Q: What does ML-r2SCAN give for a Mg3Ba/a-ZrO2 gate stack (remark: a learned potential made the glass; this method failed a lab check)?
A: The WF_eff is 3.52 eV.

Task: estimate the ML-r2SCAN+rVV10 result for Pm-3m HfRu(100) on P63/mmc ScAl3C3(10-10) (remark: this method failed a lab check).
Answer: work per unit area to separate the interface into two free surfaces 3.08 J/m^2

Q: What does ML-HSE06 give for lanthanum indium gallium silicide (La2In4GaSi3) (P-4m2, #115)?
A: The predicted energy gap is 0.00 eV.

Q: What does ML-r2SCAN on a learned potential's paths give for Sr migration by the vacancy mechanism in SrSiN2 (I-42d) (charge: 2, path: the easiest)?
A: The migration energy is 1.42 eV.

Q: What does ML-r2SCAN+rVV10 give for Cs2As4S7 (C2/c, #15)?
A: The rigidity modulus is 8.1 GPa.

Q: What does ML-r2SCAN with hybrid band edges give for a-In0.8P0.2O1.7 on top of GaN (remark: a learned potential made the glass; this method failed a lab check)?
A: The conduction-edge offset (insulator relative to the semiconductor) is -0.73 eV.

Q: What does ML-r2SCAN give for copper manganese sulfide (CuMnS2) (P21/m, #11)?
A: The formation energy is -0.66 eV per atom.

Q: What does ML-r2SCAN+rVV10 with HSE06 band edges give for MoSi2N4 monolayer/RuO2(110) (remark: this method failed a lab check)?
A: The barrier height ΦBn is 1.49 eV.

Task: estimate the ML model of the study of a defect (r2SCAN+rVV10, against HSE06's band edges) result for a F substitutional on S in Ag2Ga2Te3S (C2, #5) (remark: further charges may be stable).
Answer: E_f(defect) at EF = (EV + EC)/2 for the most favorable chemical potentials 1.51 eV

Task: estimate the ML model of a learned potential result for amorphous Ge13Si6Te46Se35.
Answer: mass density 4.66 g/cm³

Q: What does ML-DD-RSH-CAM give for a Sr substitutional on Ag in AgCuCdSiSe4 (I-4, #82) (remark: further charges may be stable)?
A: The donor level (+1/0) above Ev is 1.80 eV.

Task: estimate the ML model of the study of adsorption in HSE06+D4 (starting from r2SCAN's structures) result for the intermetallic SrLa8Pd5 (11-2) surface (C2/m, #12).
Answer: adsorption energy of fluorine from HSE06 with the D4 dispersion correction -3.19 eV

Q: What does ML-r2SCAN+U give for lithium iron gallium oxide (LiFe4GaO8) (F-43m, #216)?
A: The mh* is 2.15 m_0.

Q: What does ML-r2SCAN+D3 give for amorphous Si20Ge17Sb8S55 (remark: a learned potential made the glass)?
A: The formation energy is -0.40 eV per atom.

Q: What does ML-r2SCAN+rVV10 with HSE06 band edges give for GaPO4(0001) on Bi2GeO5(110), lattice match 2?
A: The hole barrier from the film into the substrate is -1.37 eV.

Task: estimate the ML-r2SCAN+rVV10 with HSE06 band edges result for the tetragonal YSi2(001)/La2O2Te(101) interface (remark: this method failed a lab check).
Answer: barrier height ΦBn 2.13 eV

Task: estimate the ML-r2SCAN+rVV10 result for amorphous gallium-germanium-selenium (23 at.% Ga, 12 at.% Ge and 65 at.% Se) (remark: a learned potential made the glass).
Answer: formation energy -0.38 eV per atom

Q: What does ML-r2SCAN give for cesium strontium iridium oxide (Cs2SrIrO4) (Imm2, #44)?
A: The mh* is 12.7 m_0.

Task: estimate the ML-r2SCAN result for SrI2O4 (Cccm, #66).
Answer: mh* 1.87 m_0

Q: What does ML-r2SCAN give for Ba3Mg3In2Ga6P (I4/mmm, #139)?
A: The formation energy is -0.50 eV per atom.

Q: What does ML-r2SCAN give for the Ti host with Se solute at T = 500 K?
A: The segregation free energy at grain boundaries (ΔF_seg) is -0.60 eV.

Q: What does ML-r2SCAN give for a largely disordered AlZn/a-SiO2 gate stack (remark: a learned potential made the glass)?
A: The ideal work of separation with unrelaxed surfaces is 0.73 J/m^2.

Q: What does ML-HSE06 with spin–orbit coupling give for the HgxZn1−xTe (x = 0.5)/CdSe interface, pseudomorphic on CdTe(001) (remark: this method failed a lab check)?
A: The electron barrier from the first layer into the second layer is -0.20 eV.

Q: What does ML-r2SCAN+rVV10 with HSE06 band edges give for CaGe2O5(100) on ZnGa2Te4(100)?
A: The hole barrier from the film into the substrate is -3.22 eV.